Machine-learning estimates, not calculations

LiPd(10-11) deposited on trigonal SiO2(10-10) | ML-estimated r2SCAN+rVV10 (remark: this method failed a lab check: work of separation) | W_sep: 3.2 J/m^2